{"compound": "amorphous Ni56Y33Bi11 oxide", "method": "ML-r2SCAN+rVV10", "remark": "a learned potential made the glass", "Young's modulus [GPa]": 92}